Estimates for ideal, clean interfaces

At the estimated r2SCAN+rVV10 level, R-3m NaInS2(10-14) on a Fm-3m MnSe(100) substrate shows an ideal work of separation of 1.01 J/m^2.

At the estimated r2SCAN+rVV10 level, Aem2 Ta3S2(010) on a P63/mmc Cr2AlC(0001) substrate shows an ideal work of separation of 2.18 J/m^2.

According to estimated r2SCAN+rVV10, R-3m CuInO2(01-12) on a R-3c Al2O3(01-12) substrate has an ideal work of separation of 1.17 J/m^2.

According to estimated r2SCAN+rVV10, Fd-3m Ge(110) on an I4/mmm Ba2ZnN2(001) substrate has an ideal work of separation of 0.99 J/m^2.

At the estimated r2SCAN+rVV10 level, Pm-3n Nb3Au(111) on a Fm-3m CaF2(111) substrate (remark: this method failed a lab check: work of separation) shows an ideal work of separation of 1.02 J/m^2.

At the estimated r2SCAN+rVV10 level, Fm-3m Ir(110) on a Fm-3m Rb2S(110) substrate (remark: this method failed a lab check: work of separation) shows an ideal work of separation of 1.63 J/m^2.

At the estimated r2SCAN+rVV10 level, Imm2 Cu2SnTe3(010) on R-3m Ca2PI(0001) (remark: this method failed a lab check: work of separation) shows an ideal work of separation of 0.17 J/m^2.

At the estimated r2SCAN+rVV10 level, Fm-3m Na2S(111) on Fm-3m ZrO2(111) shows an ideal work of separation of 0.33 J/m^2.